Estimated by a model fitted to DFT

Calculations on Im-3m Fe(110) on Pm-3m Pd3Sn(100) with surrogate r²SCAN+rVV10 yield a separation work of 3.9 J/m2.

With surrogate r²SCAN+rVV10, we obtain for half-Heusler ZrCoBi (100) with a β-Co (110) overlayer (remark: this method failed a lab check: work of separation) a separation work of 2.9 J/m2.

Calculations on Pnma TiB(101) on P3121 IrGe4(10-10) with surrogate r²SCAN+rVV10 yield a separation work of 4.2 J/m2.

Calculations on pyrite CuS2 (100) with a hexagonal C (0001) overlayer with surrogate r²SCAN+rVV10 yield a separation work of 0.3 J/m2.

Calculations on Pnma Bi2S3(100) on I-42d CuGaSe2(110) with surrogate r²SCAN+rVV10 yield a separation work of 0.4 J/m2.

With surrogate r²SCAN+rVV10, we obtain for orthorhombic Ti9Se2 (100) with a tetragonal TaP (103) overlayer a separation work of 4.3 J/m2.

Calculations on tetragonal Ni2B (211) with an orthorhombic SrSn (010) overlayer with surrogate r²SCAN+rVV10 yield a separation work of 1.8 J/m2.

Calculations on trigonal SrSb2O6 (11-20) with a CsCl-type YAg (110) overlayer with surrogate r²SCAN+rVV10 (remark: this method failed a lab check: work of separation) yield a separation work of 4 J/m2.

Calculations on tetragonal InPS4 (100) with a hexagonal TaB2 (10-11) overlayer with surrogate r²SCAN+rVV10 (remark: this method failed a lab check: work of separation) yield a separation work of 1.2 J/m2.

Calculations on half-Heusler LiAlSi (110) with a D8m W5Si3 (110) overlayer with surrogate r²SCAN+rVV10 (remark: this method failed a lab check: work of separation) yield a separation work of 2.9 J/m2.

With surrogate r²SCAN+rVV10, we obtain for tetragonal NiSi3P4 (100) with a tetragonal Zr3GeO8 (001) overlayer a separation work of 1.4 J/m2.

With surrogate r²SCAN+rVV10, we obtain for cubic RuAl (110) with a cubic LaSn3 (100) overlayer a separation work of 2.8 J/m2.